Formula; Symmetry; Method; Result
KNiF5 (potassium nickel fluoride); C2/c; ML-r2SCAN; hole mass 5.4 m_e
TlTaMoO6; Ima2; ML-r2SCAN; hole mass 3.9 m_e
Bi10Cl21F14; P4/n; ML-r2SCAN+U+rVV10; hole mass 6.1 m_e
Ge4Ag4Si2Se9; Pbam; ML-r2SCAN+rVV10; hole mass 0.82 m_e
Rh2Si3O9; P6_3/m; an ML model of a calculation of effective masses (r2SCAN on HSE06's structure, without spin-orbit coupling); mean hole mass 4.6 mₑ
PaUO4 (protactinium uranium oxide); I4_1/amd; ML-r2SCAN+U; hole mass 5.2 m_e
Sr2YVO6 (strontium yttrium vanadium oxide); Fm-3m; ML-r2SCAN; hole mass 2.08 m_e
Ca16V15MoO48 (calcium vanadium molybdenum oxide); P-1; ML-r2SCAN+U; hole mass 5.4 m_e
C6H4N4S; Pbcn; ML-r2SCAN+rVV10; hole mass 4.6 m_e
N14H12CdO8Mo; C2; ML-r2SCAN+rVV10; hole mass 11.5 m_e
MgBrF; P2_1/m; ML-r2SCAN+rVV10; hole mass 1.64 m_e
Cd8Np3As4IBr13; P3m1; ML-r2SCAN+rVV10; hole mass 2.87 m_e
Bi2Sn2O7 (bismuth tin oxide); I4_1/amd; ML-r2SCAN; hole mass 2.88 m_e
Mn4Mg4Ca3SrSe12; P-1; ML-r2SCAN; hole mass 2.55 m_e
AgRb5BH9; P1; ML-r2SCAN; hole mass 3.9 m_e
K2SrPuF8 (potassium strontium plutonium fluoride); I-4m2; ML-r2SCAN; hole mass 37 m_e
K4Y3UTe8; R3c; ML-r2SCAN+rVV10; hole mass 9.4 m_e
LaNaSeS; R3m; ML-r2SCAN+rVV10; hole mass 1.58 m_e
Sr3HgSb2O; I4mm; ML-r2SCAN+rVV10; hole mass 0.34 m_e
Sr4PbO5 (strontium lead oxide); I4; ML-r2SCAN+rVV10; hole mass 0.99 m_e
LiZn3InS5; P1; ML-r2SCAN+rVV10; hole mass 1.11 m_e
Cu10H12N4O; P2/c; ML-r2SCAN+rVV10; hole mass 1.64 m_e
C17H15N2O3P; Pmn2_1; ML-r2SCAN+rVV10; hole mass 8.5 m_e
Li2PbZn3O6 (lithium lead zinc oxide); P31m; ML-r2SCAN+rVV10; hole mass 2.58 m_e